Estimated by a model fitted to DFT

We ran ML-r²SCAN+rVV10 on hexagonal Hf (0001)/cubic Cu3VSe4 (110) (remark: this method failed a lab check: work of separation) and found that its work of separation W_sep is 2.2 J/m2.
When Immm V3B4(001) on Fm-3m MgO(100) is calculated with ML-r²SCAN+rVV10 (remark: this method failed a lab check: work of separation), the work of separation W_sep is 3 J/m2.